Neither calculated nor measured, every value below is a machine-learned model's estimate of what the named method would find. Some random noise has been added.

In the ML-predicted HSE06 description of a single Li interstitial held at the Se3V cluster in Ge (remark: all defects neutral), the stepwise interstitial binding energy is 1.7 eV.
ML-predicted HSE06 pairing energy (isolated neutral defects minus neutral pair, positive if bound) for bixbyite In2O3 with Cl at a site normally held by O sitting right next to the F-on-O substitution: -0.03 eV.
Note that the ML-predicted r2SCAN dopant segregation energy for Be on a host lattice site at an interface site in the Pt7Cu/Si(110) stack (remark: an idealized interface) is -1.3 eV.
At the ML-predicted HSE06 level, the defect-defect binding energy for a complex of a single B interstitial and Cd at a site normally held by Ge at nearest-neighbour separation in Ge (Fd-3m) (remark: all defects neutral) is 1.30 eV.
In the ML-predicted HSE06 description of vanadium at an interstitial site paired with an interstitial Ag atom at nearest-neighbour distance in Si (Fd-3m), the pair binding energy (neutral charge states, negative if unbound) is about 0.72 eV.
Turning to the CuAu(101)/MoO2(-101) (tugarinovite structure) stack with 9.2e14 atoms/cm² of H between the layers (remark: this method has passed no lab check, and failed one on pairs that react), the ML-predicted r2SCAN+rVV10 work of separation (relaxed separated slabs minus the joined interface, per unit area, with the impurity on its preferred side) amounts to 0.52 J/m².
If you need the defect-pair binding energy (all species neutral, positive for attraction) for the 1NN complex of one Pd atom in an interstitial position with one Cd atom in place of a host Ge atom in Ge, ML-predicted HSE06 gives about 1.7 eV.
For a system consisting of the Co_i defect at the interface between V2Ga5 and SiGe(001) (remark: an idealized interface), the ML-predicted r2SCAN segregation energy (dopant energy at the best interface site minus that inside the semiconductor) is -1.9 eV.
For the interfacial work of separation (both surfaces relaxed, impurity retained by the one that binds it more strongly) of RuO2(100) (rutile structure) covered first with S at 2/3 monolayer coverage and then with Pd(001) (remark: not checked against measurements), ML-predicted r2SCAN yields about 0.39 J/m2.
We report the ML-predicted HSE06 binding energy (cost of moving the two defects far apart, all species neutral) for an extra H atom between lattice sites in the first coordination shell of F at a site normally held by Ge in SiGe (F-43m) as 2.48 eV.
